A fitted model's guesses for materials that may not exist (not first-principles results):

ML-r2SCANh run on monoclinic Cu2CdSiSeS3 (Cm) finished: optical dielectric constant = 6.36
ML-HSE06 run on Sr6Sc2Al4O15 (C2) finished: optical dielectric constant = 3.22